Estimates from a network trained on simulations for real and hypothetical materials:

[ML-r²SCAN] Ru3Si (space group Pnma, no. 62), neutral vacancy on the Si sublattice (V_{Si}), Si-rich limit: formation energy = 3.26 eV
[ML-r²SCAN] YCdBi2I2BrO10 (space group P-1, no. 2): r2SCAN-calculated ε_inf = 4.58
[ML-r²SCAN] a-SiO2/a-HfO2 heterostructure with a ternary oxide interlayer of 50 cation% B and 50 cation% Ca at a cation sheet density of 10.9×10¹⁴ cm⁻² (remark: a learned potential made the glass; this method failed a lab check; the HfO2 is largely crystalline): gate threshold voltage shift = -0.605 V
[ML-r2SCAN with HSE06 band edges] TmMoO4F (space group C2/m), Nb on Mo's site (remark: further charges may be stable; 4f levels left out): E(0/1-) - E_VBM = 1.58 eV
[ML-r2SCAN+rVV10 and HSE06] SnCF8 (space group P-42_1m, no. 113): ε(0) = 4.57
[ML-r2SCAN+rVV10] TaC(100)–1L BiOI interface: unrelaxed W_sep = 0.48 J/m^2
[ML-r2SCAN+U] 6H-Ba3Cr2WO9 (space group P6_3/mmc, no. 194): shear modulus = 86 GPa
[ML-r2SCAN with HSE06's shift] Si29.1B7.8Ca2Al2O27.2N31.9 glass (remark: a learned potential made the glass; this method failed a lab check): predicted Tauc optical gap = 4.99 eV